Estimates from a network trained on simulations for possibly hypothetical materials (not calculations):

[ML-r2SCAN meta-GGA] HgBeF₆ in P4bm, No. 100, (111)-oriented surface: surface energy σ = 0.23 J/m^2
[ML-r2SCAN+rVV10] Y₄AuTeSe₂ in P2/m, No. 10, (100)-oriented surface: surface energy σ = 0.96 J/m^2
[ML-r2SCAN meta-GGA] Li₅CoO₄ in P2/c, No. 13, (100)-oriented surface: surface energy σ = 0.73 J/m^2
[ML-r2SCAN meta-GGA] Hf3Mn8Si7NiP in P3m1, (11-20) surface: surface energy σ = 1.97 J/m^2